Q: What does ML-r2SCAN meta-GGA give for YRh2Al2 [P4/nmm]?
A: The minimum plasma frequency is 3.39 eV.